crystal	symmetry	system	theory	remark	E(0/−) - E_VBM [eV]
cubic ordered Mg0.125Cd0.875Te	F-43m	Li-on-Cd substitution (Li_Cd)	ML-DFT-HSE06	further charges may be stable	0.07
monoclinic hafnium oxide	P21/c	Fe-on-Hf substitution (Fe_Hf)	ML-r2SCAN with HSE06 band edges	further charges may be stable	1.19
cubic SnSr4As4	P-43n	As vacancy (V_As)	ML-DD-RSH-CAM	further charges may be stable	1.41
rhombohedral potassium hexafluoroarsenate	R-3m	S-on-F substitution (S_F)	ML-r2SCAN with HSE06 band edges	further charges may be stable	5.85
trigonal ScSiTe3	P-31m	N-on-Te substitution (N_Te)	ML-DFT-HSE06	further charges may be stable	0.04
orthorhombic ZnY2S4	Pnma	Zr-on-Y substitution (Zr_Y)	ML-r2SCAN with HSE06 band edges	further charges may be stable	3.23
trigonal CsRb2LuP2O8	P-3m1	N-on-O substitution (N_O)	ML-DD-RSH-CAM	further charges may be stable	4.72
trigonal HfYN2F	P-3m1	Hf antisite on the N site (Hf_N)	ML-r2SCAN+rVV10 with HSE06 band edges	further charges may be stable	2.34
Sr3Rh(CN)3	P63/m	Si on N's site	ML-r2SCAN with HSE06 band edges	further charges may be stable	0.55
monoclinic PuYRb2Te4	P2/m	Pu vacancy (V_Pu)	ML-r2SCAN with HSE06 band edges	further charges may be stable	0.34
orthorhombic Ca2GeSe4	Pnma	Ge antisite on the Se site (Ge_Se)	ML-DD-RSH-CAM	further charges may be stable	2.71
trigonal Nb2Sr4O9	P-3c1	Cr-on-Nb substitution (Cr_Nb)	ML-DFT-HSE06	further charges may be stable	1.83
orthorhombic PdCdS2	Pna21	Li-on-Cd substitution (Li_Cd)	ML-r2SCAN with HSE06 band edges	further charges may be stable	0.10
orthorhombic Nb2PS10	P21212	F-on-S substitution (F_S)	ML-DFT-HSE06	further charges may be stable	0.93
trigonal Be4CaCN2	P-3m1	Be vacancy (V_Be)	ML-DFT-HSE06	further charges may be stable	0.17
orthorhombic calcium orthogermanate	Pnma	N-on-Ge substitution (N_Ge)	ML-r2SCAN with HSE06 band edges	further charges may be stable	3.56
cubic ordered Ga0.875In0.125Sb	F-43m	vanadium-on-Ga substitution	ML-DFT-HSE06	further charges may be stable	0.53
monoclinic AlAgTeSe	Cc	Se vacancy (V_Se)	ML-DFT-HSE06	further charges may be stable	1.59
monoclinic Al6Sc2Si3Se6S12	C2/c	S antisite on the Si site (S_Si)	ML-r2SCAN+rVV10 with HSE06 band edges	further charges may be stable	1.63
tetragonal lithium borohydride	P42/nmc	Si-on-B substitution (Si_B)	ML-DD-RSH-CAM	further charges may be stable	7.11
barytocalcite barium calcium carbonate	-	N-on-O substitution (N_O)	ML-r2SCAN with HSE06 band edges	further charges may be stable	2.69
Na2AsS3	C2/m	S vacancy	ML-r2SCAN with HSE06 band edges	further charges may be stable	2.67
monoclinic AlSCl	P21/c	Cl vacancy (V_Cl)	ML-DD-RSH-CAM	further charges may be stable	4.66
orthorhombic Cr3TeMoO9	Cmc21	Nb-on-Mo substitution (Nb_Mo)	ML-DD-RSH-CAM	further charges may be stable	1.70